In place of calculations or measurements, all entries below give a machine-learned model's estimate of what the named method would yield. Some random noise has been added.

We report the ML-r2SCAN minimum segregation energy (interface minus semiconductor interior, at the most favourable site) for the Nb_i defect located at the Si(001)/MgIn boundary (remark: an idealized interface) as -1.3 eV.
The value we adopt for the ML-r2SCAN bulk-to-interface transfer energy (dopant energy at the best interface site minus that in the semiconductor) of the Zn_Si substitutional defect at the LaGe/Si(111) interface (remark: an idealized interface) is -1.59 eV.
At the ML-r2SCAN level, the segregation energy (minimum dopant energy over interface sites minus its energy within the semiconductor) for the Ru interstitial located at the SiGe(110)/LaZn boundary (remark: an idealized interface) is -2.21 eV.
Question: For the PtSi (MnP type)/Ge(111) interface with O at an interstitial site (remark: an idealized interface), what is the segregation energy in ML-r2SCAN? Answer: about -0.67 eV.
For Ru at an interstitial site at the interface of Si(001) with an overlayer of TiNi2Ga (relaxed from COD 1522461) (remark: an idealized interface), the best-site segregation energy (interface minus semiconductor interior) expected from ML-r2SCAN is about -2.16 eV.
In the ML-r2SCAN description of an extra Pt atom between lattice sites sitting between the ZrSi film and the Si(110) surface (remark: an idealized interface), the segregation energy (best interface site versus semiconductor bulk, negative values favour pile-up) is -2.6 eV.
Within the ML-r2SCAN approximation, the interfacial dopant segregation energy for P substituting for Ge at the interface between Sc3Si5 and Ge(001) (remark: an idealized interface) takes the value about -1.4 eV.
The bulk-to-interface transfer energy (dopant energy at the best interface site minus that in the semiconductor) that ML-r2SCAN assigns to Sb substituting for Si at the boundary between Si(111) and a film of Zr (remark: an idealized interface) is -1.3 eV.
Here the segregation energy (minimum dopant energy over interface sites minus its energy within the semiconductor) for Ga on a host lattice site at the interface of Pt2Si (ThH2 type) on Si(110) (remark: an idealized interface) is given by ML-r2SCAN as -0.9 eV.
Checked the ML-r2SCAN segregation energy (dopant energy at the best interface site minus that inside the semiconductor) for the Fe_i defect at the La/SiGe(001) interface (remark: an idealized interface) and got about -2.5 eV.
In this work, the bulk-to-interface transfer energy (dopant energy at the best interface site minus that in the semiconductor) for one Au atom in an interstitial position in the interfacial region of Zr2Si/Si(111) (remark: an idealized interface) at the ML-r2SCAN level is -2.39 eV.
For reference, the ML-r2SCAN energy of segregation (dopant at the optimal interface site minus dopant in the semiconductor) for an extra W atom between lattice sites at the junction of Pb and Si(111) (remark: an idealized interface) is -0.9 eV.
Going by ML-r2SCAN, the interface segregation energy (referenced to the dopant inside the semiconductor, negative if the best interface site attracts it) for interstitial Ru at the interface of Hf5Ge3 on Si(111) (remark: an idealized interface) should be about -2.71 eV.
If you need the best-site segregation energy (interface minus semiconductor interior) for Ag at an interstitial site at the buried interface of V3Si-covered SiGe(001) (remark: an idealized interface), ML-r2SCAN gives -2.00 eV.
The value we adopt for the ML-r2SCAN segregation energy (final minus initial energy as the dopant leaves the semiconductor interior for the best interface site) of the Mg_Si substitutional defect sitting between the ZrH film and the Si(110) surface (remark: an idealized interface) is -3.4 eV.
